Rough figures, taken from calculations and perturbed at random

approximate HSE06 hybrid DFT gives the Li-S pair (Li(Ga)–S(O)) in beta-gallium oxide (remark: Li_Ga–S_O(+6) may not be converged; Li_Ga–S_O(+4) has rearranged away from the named sites) a transition level ε(6+/4+) measured from the VBM of -0.2 eV.

approximate HSE06 hybrid DFT gives the F-Sb pair (F(O)–Sb(Ge)) in rutile germanium dioxide (P42/mnm) an association energy for neutral pair from neutral constituents (positive = bound) of 0.07 eV.

approximate r2SCAN meta-GGA predicts that Ti interstitial migration in orthorhombic disilicon dinitride oxide (charge state +2, unpaired electrons: 2) has a migration energy (Em) parallel to [0 0 1] of 0.75 eV.

approximate HSE06 hybrid DFT gives the N-vacancy pair (N(B)–V(B)) in h-boron nitride (P63/mmc) (remark: v_B can rearrange into a lower defect) an association energy for (N(B)–V(B))⁰ formed from N(B)⁺ + V(B)⁻ (positive = bound) of 3.33 eV.